Compound  Space group  Case  Theory  Ionization potential (IP) [eV]
K2ReF6 (dipotassium hexafluororhenate)  P-3m1, No. 164  (11-20) surface, from the bulk band edges  ML-r2SCAN  6.1
SrYCuSe3  Cmcm  (011) surface, from the bulk band edges  ML-r2SCAN  5.5
Be5 S4 Se1  I-4m2, No. 119  (112) surface, from the bulk band edges  ML-r²SCAN+rVV10  6.4
Al2 Ba3 Se6  C2/c, No. 15  (010) surface, from the bulk band edges  ML-HSE06  4.3